β-Al₀.₅In₀.₂₅Ga₁.₂₅O₃–β-Al₀.₇₅In₀.₂₅GaO₃ heterointerface, strained to β-Al₀.₇₅Ga₁.₂₅O₃ (010)
functional: an ML model of a dielectric-dependent hybrid + SOC
remark: this method failed a lab check
valence band offset of β-Al₀.₅In₀.₂₅Ga₁.₂₅O₃ with respect to β-Al₀.₇₅In₀.₂₅GaO₃: 0.09 eV